Estimates for ideal, clean interfaces

With ML-r2SCAN+rVV10, we obtain for CrGeTe3 (0001) [R-3] covered by Nb2B3 (010) [Cmcm] (remark: this method failed a lab check: work of separation) a work of separation (WoS) of 2.01 J/m^2. Calculations on Pm-3m TaIr3(100) on P4mm BaTiO3(100) with ML-r2SCAN+rVV10 (remark: this method failed a lab check: work of separation) yield a work of separation (WoS) of 3.8 J/m^2. With ML-r2SCAN+rVV10, we obtain for P-421c Pd4Se(100) on Fd-3m MgAl2O4(110) (remark: this method failed a lab check: work of separation) a work of separation (WoS) of 1.34 J/m^2. With ML-r2SCAN+rVV10, we obtain for Pt2Si (112) [I4/mmm] covered by In (001) [I4/mmm] a work of separation (WoS) of 2.4 J/m^2. Calculations on P6422 TaSi2(0001) on P63/mmc AlTi4N3(0001) with ML-r2SCAN+rVV10 yield a work of separation (WoS) of 5.18 J/m^2. Calculations on a Pt (001) coating on C40-structured VSi2 (0001) with ML-r2SCAN+rVV10 (remark: this method has passed no lab check, and failed one on pairs that react) yield an interfacial cleavage energy of 5.04 J/m^2. Calculations on Fd-3m TiW(110) [bcc (110)] on P-31m PbSb2O6(10-11) with ML-r2SCAN+rVV10 (remark: this method failed a lab check: work of separation) yield a work of separation (WoS) of 3.66 J/m^2. Calculations on YAg (110) [Pm-3m] covered by ThN (100) [Fm-3m] with ML-r2SCAN+rVV10 yield a work of separation (WoS) of 1.62 J/m^2.